Q: What does ML-r2SCAN+rVV10 give for C36H20N10O10Pb2 [P-1, #2]?
A: The electron band mass is 6.5 m₀.

Q: What does ML-r²SCAN give for LaGd3In2Sb2O14 [Pc, #7]?
A: The electron band mass is 0.45 m₀.